To the reader: each result here is what a machine-learned model estimates the named functional would give, not a calculation or measurement. Some random noise has been added.

The ML-r2SCAN functional places the segregation energy per atom (most stable interface position minus a position inside the semiconductor) for an interstitial Ti atom placed at the W5Si3 (W5Si3 type)-on-Si(111) interface (remark: an idealized interface) at about -2.2 eV.
At the ML-HSE06 level, the attachment energy (one extra neutral interstitial joining a neutral cluster, positive if bound) for a dopant-vacancy complex of composition B3V in silicon after capturing a single Hf interstitial is 4.8 eV.
System: one Au atom in an interstitial position and Ga occupying one Si site on neighbouring sites in SiGe (F-43m); functional: ML-HSE06; complex binding energy (sum of the two neutral formation energies minus that of the neutral pair): 1.0 eV.
Using ML-r2SCAN, we find that the impurity-modified work of separation for the TiN(001)/LaPO4(010) (monazite structure) junction incorporating Si at an areal density of 12.8 nm^-2 (remark: not checked against measurements) is about 0.2 J/m².
In the ML-HSE06 description of the nearest-neighbour pair of Zn on the Ge sublattice and Nb on the Ge sublattice in germanium, the binding energy (cost of moving the two defects far apart, all species neutral) is 0.7 eV.
With exchange and correlation described by ML-r2SCAN, the best-site segregation energy (interface minus semiconductor interior) for the Ag/Ge(111) interface with N at a site normally held by Ge (remark: an idealized interface) is -1.2 eV.
Here the interstitial trapping energy for a single Bi3V defect in Si (Fd-3m) with one Ti atom in an interstitial position attached (remark: all defects neutral) is given by ML-HSE06 as 1.5 eV.
System: Nb on the Ge sublattice next to a single Ba atom replacing Ge in Ge; functional: ML-HSE06; pair dissociation energy (energy needed to split the neutral pair into isolated neutral defects): about 2.8 eV.
Result for the Al(001)-on-B-ended AlB2(0001) (aluminium diboride structure) interface carrying H at an areal density of 9.7 nm^-2 (remark: not checked against measurements), ML-r2SCAN level, relaxed interfacial work of separation: 0.9 J/m².
The table lists the ML-HSE06 binding energy (cost of moving the two defects far apart, all species neutral) for the nearest-neighbour configuration of a single Zn atom replacing Ge and one Zn atom in an interstitial position in SiGe, ordered as zinc blende (the real alloy is random) as 2.1 eV.
The predicted interstitial detachment energy (cost of moving the added interstitial far from the cluster, all species neutral) for Ge containing one H atom in an interstitial position attached to a vacancy with four N on neighbouring lattice sites, using ML-HSE06, is 2.45 eV.
If ML-HSE06 is used for interstitial N directly beside Sc at a site normally held by La in rhombohedral LaAlO3, the resulting defect binding energy (pair and separate parts all uncharged, positive means bound) is about 1.6 eV.
ML-HSE06 | the 1NN complex of a single Te atom replacing Si with the Au interstitial in Si (remark: all defects neutral) | defect-pair binding energy | about 0.8 eV
The ML-HSE06 data give the neutral-pair binding energy for one Li atom in an interstitial position directly beside substitutional Se in Si as about 0.6 eV.
The binding energy (drop in energy from two distant neutral defects to one neutral pair) for a complex of vanadium at a site normally held by Si and the Pt_Si substitutional defect at nearest-neighbour separation in 3C-SiC, according to ML-HSE06, is 2.2 eV.
Within the ML-r2SCAN approximation, the segregation energy (energy change on moving the dopant from inside the semiconductor to its most stable interface site) for Se substituting for Si at the buried interface of La-covered Si(110) (remark: an idealized interface) takes the value about -3.97 eV.
